Surrogate-model predictions (not calculations):

Cu6Al2Sb in P-62m
functional: ML-r²SCAN
imaginary part of the dielectric constant due to interband transitions at 1 eV: 47.5

orthorhombic LaRuSn₄ in Pmma, orthorhombic
functional: ML-r²SCAN
imaginary part of the dielectric constant due to interband transitions at 1 eV: 30.9

tetragonal Sr₂Ni₄GeSb₃ in P-4m2, tetragonal
functional: ML-r²SCAN
imaginary part of the dielectric constant due to interband transitions at 1 eV: 21.7

TaNbMn in I4mm
functional: ML-r²SCAN
imaginary part of the dielectric constant due to interband transitions at 1 eV: 28.9

monoclinic Ru₃In₂Si₂ in C2/m, monoclinic
functional: ML-r²SCAN
imaginary part of the dielectric constant due to interband transitions at 1 eV: 24.6

monoclinic Sc₆PTe₅ in C2/m, monoclinic
functional: ML-r²SCAN
imaginary part of the dielectric constant due to interband transitions at 1 eV: 15.1

Y2SnTe in R-3m
functional: ML-r2SCAN+rVV10
imaginary part of the dielectric constant due to interband transitions at 1 eV: 15.5

Y2Ir6C in Fm-3m
functional: ML-r²SCAN
imaginary part of the dielectric constant due to interband transitions at 1 eV: 28.7